ML estimates for known or invented materials (not calculations)

TiSnO4 (I41/a, no. 88), neutral V_Sn, Sn-rich growth conditions by ML-r²SCAN -> formation energy 10.4 eV
YGaBi2 (P6/mmm), neutral Y vacancy, Y-rich by ML-r2SCAN+rVV10 -> formation energy 3.6 eV